ML estimates for known or invented materials.

We ran ML-r2SCAN+rVV10 and HSE06 on Zn2HgTe2I2 in No. 115 and found that its ε(0) is 10. When Rb2PtH6 in Fm-3m is calculated with ML-DFT-r2SCAN, the ε(0) is 5.0. We ran ML-DFT-r2SCAN on barium niobium sulfide (BaNb2S6) in No. 8 and found that its ε(0) is 23. We ran ML-DFT-HSE06 on Hg2GeO4 in No. 62 and found that its ε(0) is 10. We ran ML-r2SCAN0 on hafnium titanium oxide (Hf2TiO6) in No. 160 and found that its ε(0) is 25. When Fr8TeWO10 in R-3 is calculated with ML-DFT-r2SCAN, the ε(0) is 13. When lutetium scandium indium oxide (Lu6ScIn5O18) in No. 157 is calculated with ML-DFT-r2SCAN, the ε(0) is 14. When hafnium fluoride in No. 13 is calculated with ML-r2SCAN and r2SCAN+rVV10, the ε(0) is 9. When strontium dysprosium oxide (SrDy2O4) in No. 227 is calculated with ML-r2SCAN+D4, the ε(0) is 13. When nickel indium tin oxide (NiIn2SnO6) in No. 14 is calculated with ML-r2SCAN and r2SCAN+rVV10, the ε(0) is 17. When cadmium beryllium gallium nitride (CdBe2Ga2N4) in No. 164 is calculated with ML-DFT-HSE06, the ε(0) is 14. When BaRaCa5Te6Se2 in C2/m is calculated with ML-r2SCAN and r2SCAN+rVV10, the ε(0) is 12. When barium strontium calcium phosphide (Ba2Sr3Ca10P10) in No. 156 is calculated with ML-r2SCAN and r2SCAN+rVV10, the ε(0) is 15. When ZnK2GeTe4 in No. 121 is calculated with ML-r2SCAN+rVV10 and HSE06, the ε(0) is 10. We ran ML-r2SCAN and HSE06 on AuGeTeO6 in Pm and found that its ε(0) is 12. We ran ML-DFT-r2SCAN on NaH2AsO4·2H2O in No. 19 and found that its ε(0) is 5.1.